formula & space group & case & functional & result \\
\hline
KBSe₂O₄F₂·2H₂O & P2₁/c, #14 & - & ML-r2SCAN+rVV10 & effective mass of holes 8.7 mₑ \\
BaSrMnSe₃ & Cmcm, #63 & - & ML-r2SCAN+rVV10 & effective mass of holes 3.4 mₑ \\
Sr₆AlSi₃AsSe₁₆ & P2₁/m, #11 & - & ML-r2SCAN+rVV10 & effective mass of holes 2.08 mₑ \\
NaCHN₄·H₂O & Pmma, #51 & - & ML-r2SCAN+rVV10 & effective mass of holes 4.5 mₑ \\
Al₄TeMoSe₇ & Cc, #9 & - & ML-r²SCAN & effective mass of holes 3.5 mₑ \\
Al₃InB₂As₂P₄ & P2₁/m, #11 & - & ML-r2SCAN+rVV10 & effective mass of holes 0.49 mₑ \\
C₆H₁₂N₂Se₃ & P1̄, #2 & - & ML-r2SCAN+rVV10 & effective mass of holes 4.0 mₑ \\
Li₂MgUS₄ & P2/m, #10 & - & ML-r²SCAN & effective mass of holes 2.50 mₑ \\
Nd₃SbSe₃ & Pnna, #52 & - & ML-HSE06 with spin-orbit coupling where it matters, averaged at 300 K, over all directions & average effective mass of holes with the HSE06 hybrid functional 0.40 mₑ \\
Ba₃Si₄Pt₂O₁₃ & I4/mcm, #140 & - & ML-r2SCAN+rVV10, averaged at 300 K & direction-averaged hole mass 4.5 mₑ \\
C₁₂H₄₄Br₆Bi₆O₄ & P1̄, #2 & - & ML-r2SCAN+rVV10 & effective mass of holes 4.3 mₑ \\
C10H8Br2N2Pb & C2/c & - & ML-r2SCAN+rVV10 & effective mass of holes 2.70 mₑ \\
Sr₆Ca₄Mo₅O₂₅ & R3̄, #148 & - & ML-r²SCAN & effective mass of holes 6.5 mₑ \\
RaNp(PO4)2 & P-4 & - & ML-r²SCAN & effective mass of holes 23.4 mₑ \\
Ba3U2PdS9 & P21/c & - & ML-r2SCAN+rVV10 & effective mass of holes 3.9 mₑ \\
C₂H₂KN₅O₂ & P2₁/c, #14 & - & ML-r2SCAN+rVV10 & effective mass of holes 16.2 mₑ \\
Ca₂₁ZrGe₈O₁₁ & I4/mcm, #140 & carriers: both & ML-HSE06 with spin-orbit coupling where it matters, averaged at 300 K & average effective mass of holes with the HSE06 hybrid functional 0.48 mₑ \\
LiCuMgSe₂ & P3m1, #156 & - & ML-r²SCAN & effective mass of holes 0.90 mₑ \\
Sr₃Mg₆ZnTeO₁₁ & C2, #5 & - & ML-r²SCAN & effective mass of holes 3.5 mₑ \\
SrLaKS₃ & C2/m, #12 & - & ML-r2SCAN+rVV10 & effective mass of holes 1.76 mₑ \\
beryllium peroxide & Pa3̄, #205 & - & ML-r²SCAN & effective mass of holes 1.80 mₑ \\
PaTa₂B₃O₁₂ & C2/c, #15 & - & ML-r²SCAN & effective mass of holes 2.42 mₑ \\
RbSiAsO4·8H2O & Amm2 & - & ML-r2SCAN+rVV10 & effective mass of holes 17.6 mₑ \\
LaAlF₆ & R3̄, #148 & - & ML-r²SCAN & effective mass of holes 7.9 mₑ \\
CuH₈C₁₀O₄F₆ & P1̄, #2 & - & ML-r2SCAN+rVV10 & effective mass of holes 16.0 mₑ \\
Ni₂Cu(AsO₄)₂·2H₂O & P2₁/c, #14 & - & ML-r²SCAN & effective mass of holes 10.6 mₑ \\
Ca₃NbO₅ & P1̄, #2 & - & ML-r²SCAN & effective mass of holes 4.9 mₑ \\
LiIO₂F₂ & Cmcm, #63 & - & ML-r²SCAN & effective mass of holes 3.14 mₑ \\
CsGe₂I₅ & C2/m, #12 & - & ML-r2SCAN+rVV10 & effective mass of holes 0.35 mₑ \\
MgZn₂Cd₂CO₇ & P4₂/mnm, #136 & - & ML-r²SCAN & effective mass of holes 2.31 mₑ \\
K₃NaAg₂I₆ & Aea2, #41 & - & ML-r2SCAN+rVV10 & effective mass of holes 1.50 mₑ \\
Ba₂LaInTe₄ & Amm2, #38 & - & ML-r²SCAN & effective mass of holes 0.53 mₑ \\